# Learned estimates of DFT results for possibly hypothetical materials (not calculations)

We ran ML-DFT (r2SCAN) on amorphous tungsten-phosphorus (78 at.% W and 22 at.% P) (remark: a learned potential made the glass) and found that its formation energy is 0.17 eV/atom. We ran ML-DFT (r2SCAN) on amorphous Ni78P22 (remark: a learned potential made the glass) and found that its formation energy is -0.29 eV/atom. When amorphous Ti63B37 oxide is calculated with ML-r2SCAN+rVV10 (remark: a learned potential made the glass), the formation energy is -3.00 eV/atom. We ran ML-DFT (r2SCAN) on amorphous cobalt-aluminum-iron-boron (28 at.% Co, 26 at.% Al, 13 at.% Fe and 33 at.% B) (remark: a learned potential made the glass) and found that its formation energy is -0.12 eV/atom. We ran ML-r2SCAN+rVV10 on melt-quenched amorphous Si20.9B6.6Al4.8Zn4.4O63.3 (remark: a learned potential made the glass) and found that its formation energy is -2.78 eV/atom. When melt-quenched amorphous Si16.8Al13.4Ba8O61.8 is calculated with ML-r2SCAN+rVV10 (remark: a learned potential made the glass), the formation energy is -3.17 eV/atom. We ran ML-r2SCAN+rVV10 on amorphous La39Ti31Nb30 oxide (remark: a learned potential made the glass) and found that its formation energy is -3.40 eV/atom. We ran ML-r2SCAN+rVV10 on melt-quenched amorphous Sc19.4Hf17.2O63.4 (remark: a learned potential made the glass) and found that its formation energy is -3.76 eV/atom. When melt-quenched amorphous arsenic-antimony-selenium (14 at.% As, 22 at.% Sb and 64 at.% Se) is calculated with ML-r2SCAN+rVV10 (remark: a learned potential made the glass), the formation energy is -0.09 eV/atom. We ran ML-r2SCAN+rVV10 on melt-quenched amorphous titanium-antimony-tellurium-selenium (39 at.% Ti, 11 at.% Sb, 46 at.% Te and 4 at.% Se) (remark: a learned potential made the glass) and found that its formation energy is -0.44 eV/atom. When amorphous As37Ge12Se51 is calculated with ML-r2SCAN+rVV10 (remark: a learned potential made the glass), the formation energy is -0.07 eV/atom. When melt-quenched amorphous gallium-tin-tellurium (18 at.% Ga, 4 at.% Sn and 78 at.% Te) is calculated with ML-r2SCAN+rVV10 (remark: a learned potential made the glass), the formation energy is -0.08 eV/atom. We ran ML-r2SCAN+rVV10 on non-crystalline InSiZnOx (In:Si:Zn = 40:38:22) (remark: a learned potential made the glass) and found that its formation energy is -2.25 eV/atom. When melt-quenched amorphous SiC0.429 (ρ = 2.380 g/cm³) is calculated with ML-r2SCAN+rVV10 (remark: a learned potential made the glass), the formation energy is 0.30 eV/atom. When melt-quenched amorphous Si29.7Ti4.7Ba1.4O52N12.2 is calculated with ML-r2SCAN+rVV10 (remark: a learned potential made the glass), the formation energy is -2.60 eV/atom. When amorphous platinum-aluminum-nickel (47 at.% Pt, 30 at.% Al and 23 at.% Ni) is calculated with ML-DFT (r2SCAN) (remark: a learned potential made the glass), the formation energy is -0.58 eV/atom.